{"compound": "CaIn2Se2I2(011) surface", "space_group": "#1", "method": "ML-r2SCAN+rVV10", "surface formation energy [J/m^2]": 0.32}
{"compound": "Sn2SiSe6(11-1) surface", "space_group": "#15", "method": "ML-r2SCAN+rVV10", "surface formation energy [J/m^2]": 0.32}
{"compound": "Sc3SiO2(105) surface", "space_group": "#71", "method": "ML-DFT (r2SCAN)", "surface formation energy [J/m^2]": 1.14}
{"compound": "CaZrSb(112) surface", "space_group": "#139", "method": "ML-DFT (r2SCAN)", "surface formation energy [J/m^2]": 0.93}